{"compound": "Fm-3m CsF(110) on F-43m SiGe(110)", "method": "ML-r2SCAN+rVV10 with HSE06 band edges", "Ev(CsF) - Ev(SiGe) [eV]": -4.17}
{"compound": "CaCd2Sb2 (0001)/Y6WO12 (01-12) heterojunction", "method": "ML-r2SCAN+rVV10 with HSE06 band edges", "Ev(CaCd2Sb2) - Ev(Y6WO12) [eV]": 3.57}
{"compound": "R-3m MgAl2Se4(0001) on Pmc21 ScAlN2(010) [wurtzite (10-10)]", "method": "ML-r2SCAN+rVV10 with HSE06 band edges", "Ev(MgAl2Se4) - Ev(ScAlN2) [eV]": -0.78}
{"compound": "P42/mnm ZnF2(100) on P-3m1 Ba3MgNb2O9(01-11)", "method": "ML-r2SCAN+rVV10 with HSE06 band edges", "Ev(ZnF2) - Ev(Ba3MgNb2O9) [eV]": -1.85}
{"compound": "SrH2 (001)/Ca2Si (001) heterojunction, coincidence cell 2", "method": "ML-r2SCAN+rVV10 with HSE06 band edges", "Ev(SrH2) - Ev(Ca2Si) [eV]": -3.00}
{"compound": "CdP2 (100)/InSb (110) heterojunction", "method": "ML-r2SCAN+rVV10 with HSE06 band edges", "Ev(CdP2) - Ev(InSb) [eV]": -0.60}
{"compound": "Bi4O7 (010)/SrSiO3 (11-1) heterojunction", "method": "ML-r2SCAN+rVV10 with HSE06 band edges", "Ev(Bi4O7) - Ev(SrSiO3) [eV]": 1.99}
{"compound": "P4/nmm LaCuOS(001) on F-43m ZnS(110)", "method": "ML-r2SCAN+rVV10 with HSE06 band edges", "Ev(LaCuOS) - Ev(ZnS) [eV]": 1.40}
{"compound": "MgO (100)/GeS (100) heterojunction", "method": "ML-r2SCAN+rVV10 with HSE06 band edges", "Ev(MgO) - Ev(GeS) [eV]": -1.45}
{"compound": "RbO (001)/CuInTe2 (110) heterojunction", "method": "ML-r2SCAN+rVV10 with HSE06 band edges", "Ev(RbO) - Ev(CuInTe2) [eV]": -0.08}
{"compound": "PbSe (110)/Bi2GeO5 (100) heterojunction", "method": "ML-r2SCAN+rVV10 with HSE06 band edges", "Ev(PbSe) - Ev(Bi2GeO5) [eV]": 2.85}
{"compound": "Ga2AsP (001) [zincblende (100)]/Si3Ge (110) [diamond structure (100)] heterojunction, coincidence cell 2", "method": "ML-r2SCAN+rVV10 with HSE06 band edges", "Ev(Ga2AsP) - Ev(Si3Ge) [eV]": -0.25}
{"compound": "GdTaO4 (001)/MgO2H2 (0001) heterojunction", "method": "ML-r2SCAN+rVV10 with HSE06 band edges", "remark": "4f levels left out", "Ev(GdTaO4) - Ev(MgO2H2) [eV]": -1.54}
{"compound": "I4/mmm Sm2O2Te(101) on Pnma K2SO4(100)", "method": "ML-r2SCAN+rVV10 with HSE06 band edges", "remark": "4f levels left out", "Ev(Sm2O2Te) - Ev(K2SO4) [eV]": 4.08}
{"compound": "Ia-3 Mg3P2(100) on Fd-3m Ge(110), fit 2", "method": "ML-r2SCAN+rVV10 with HSE06 band edges", "Ev(Mg3P2) - Ev(Ge) [eV]": -1.69}
{"compound": "F-43m AlP(110) on P42/mnm SnO2(100)", "method": "ML-r2SCAN+rVV10 with HSE06 band edges", "Ev(AlP) - Ev(SnO2) [eV]": 2.45}